Values estimated by a neural network for known or invented materials.

bismuth on a gallium nitride (0001) substrate | ML-r2SCAN | interface energy: 1.4 J/m²
Fe3Pt on an aluminum nitride (000-1) substrate | ML-r2SCAN | interface energy: 2.9 J/m²
Y2Au on an aluminum nitride (000-1) substrate | ML-r2SCAN | interface energy: 1.2 J/m²
gallium on an InAlP2 (110) substrate | ML-r2SCAN | interface energy: 0.5 J/m²
NbAu2 on a c-BN (001) substrate | ML-r2SCAN | interface energy: 4.1 J/m²
TaPt3 on a Cd2SeTe (110) substrate | ML-r2SCAN | interface energy: 1.2 J/m²
Hf2Ga3 on CdTe(001) | ML-r2SCAN | interface energy: 0.7 J/m²
hafnium disilicide on a diamond (111) substrate | ML-r2SCAN | interface energy: 2.7 J/m²
diplatinum silicide on a 3C-SiC (110) substrate | ML-r2SCAN | interface energy: 1.7 J/m²
ruthenium diboride on an AlGaN2 (000-1) substrate | ML-r2SCAN | interface energy: 1.9 J/m²
CaAl2 on a gallium antimonide (100) substrate | ML-r2SCAN | interface energy: 0.0 J/m²
tetraberyllium boride on a zinc telluride (110) substrate | ML-r2SCAN | interface energy: 1.4 J/m²
ZrZn on a diamond (110) substrate | ML-r2SCAN | interface energy: 3.1 J/m²
ScB12 on Si(111) | ML-r2SCAN | interface energy: 1.3 J/m²
YPt2 on Ga2AsSb(110) | ML-r2SCAN | interface energy: 0.3 J/m²
NbIr3 on a cadmium sulfide (0001) substrate | ML-r2SCAN | interface energy: 1.3 J/m²
YAg on an AlGaN2 (0001) substrate | ML-r2SCAN | interface energy: 0.0 J/m²
TiPt8 on AlGaN2(000-1) | ML-r2SCAN | interface energy: 1.1 J/m²
CoAl on ZnO(000-1) | ML-r2SCAN | interface energy: -1.9 J/m²
calcium monosilicide on a 3C-SiC (100) substrate | ML-r2SCAN | interface energy: 1.8 J/m²
YPt2 on an In2AsP (001) substrate | ML-r2SCAN | interface energy: 0.3 J/m²
tungsten diboride on a gallium phosphide (100) substrate | ML-r2SCAN | interface energy: 1.7 J/m²
zirconium monosilicide on a gallium nitride (000-1) substrate | ML-r2SCAN | interface energy: 0.6 J/m²
Mg2Au on Cd2SeTe(001) | ML-r2SCAN | interface energy: -0.2 J/m²
ZrIr2 on a zinc sulfide (110) substrate | ML-r2SCAN | interface energy: 0.7 J/m²
ReB2 on CdZnTe2(110) | ML-r2SCAN | interface energy: 2.7 J/m²
YNi on a 6H-SiC (000-1) substrate | ML-r2SCAN | interface energy: 1.0 J/m²
Zr5Ge3 on an aluminum phosphide (110) substrate | ML-r2SCAN | interface energy: 0.6 J/m²
YNi3 on a c-BN (110) substrate | ML-r2SCAN | interface energy: 3.2 J/m²
iridium on a gallium nitride (10-10) substrate | ML-r2SCAN | interface energy: 2.5 J/m²
IrSn2 on a 4H-SiC (0001) substrate | ML-r2SCAN | interface energy: 1.6 J/m²
In on ZnTe(110) | ML-r2SCAN | interface energy: 0.1 J/m²